Approximate values from a learned model for known or invented materials.

K$_2$C$_2$O$_4$ in P2$_1$/c, #14 / ML-DFT (r2SCAN) / strongest infrared line 1557 cm-1
NaMgCd$_3$InO$_6$ in C2, #5 / ML-r2SCAN shifted to the HSE06 gap / refractive index at long wavelengths 2.03
Cs3Mn2GeSe5 in C2/m / ML-DFT (r2SCAN) / strongest infrared line 209 cm-1
HfInGa$_3$Pd$_5$Au in Cmcm, #63 / ML-DFT (r2SCAN) / interband ε2 (0.75 eV) 38.3